Compound & Space group & Theory & Result \\
\hline
Ca$_5$(AsO$_4$)$_3$(O$_2$) & P6$_3$/m & ML-DFT (r2SCAN) & estimated E$_g$ 0.10 eV \\
Cs2La2PaSe6 & C2/m & ML-r2SCAN+rVV10 & formation energy from the elements -1.97 eV atom⁻¹ \\